Surrogate-model predictions

compound	method	remark	ideal work of separation [J/m2]
Cu3TaSe4(110)/SrCN2(01-12)	surrogate r²SCAN+rVV10	-	0.73
TmMg(100)/B6O(01-12)	surrogate r²SCAN+rVV10	this method failed a lab check: work of separation	3.93